crystalline W3VN4 in contact with a-ZrO2, with 4.5 O/nm² at the interface was studied in ML-DFT (r2SCAN) (remark: a learned potential made the glass; this method failed a lab check), where its effective work function equals 4.65 eV. Nb3Sc on amorphous ZrO2 was studied in ML-DFT (r2SCAN) (remark: a learned potential made the glass; this method failed a lab check), where its effective work function equals 3.71 eV.